Within ML-r2SCAN, NaPTeS5 [P-1] is found to have a volume per atom of 25.6 Å³/atom.